{"formula": "Be2Fe–SiGe (110) interface", "xc": "ML-r²SCAN", "interfacial energy σ [J m-2]": 1.82}
{"formula": "Hg0.1875Mg0.8125Se/In0.25Ga0.75As0.1875Sb0.8125 on In0.0625Al0.9375Sb(001)", "xc": "ML-HSE06+SOC", "remark": "this method failed a lab check", "conduction band offset (In0.25Ga0.75As0.1875Sb0.8125 relative to Hg0.1875Mg0.8125Se) [eV]": -0.20}
{"formula": "Zr(H2BaO4)(BaO4)·2H2O", "sg": "P21", "xc": "ML-r²SCAN and r²SCAN+rVV10", "total (electronic + ionic) dielectric constant": 9.6}
{"formula": "junction between LaInO3 and Pb0.5Ba0.5SnO3 on a (001) Ca0.5Pb0.5Hf0.25Sn0.75O3 substrate", "xc": "an ML model of a dielectric-dependent hybrid+SOC", "remark": "this method failed a lab check", "conduction band offset (Ba0.5Pb0.5SnO3 relative to LaInO3) [eV]": -2.00}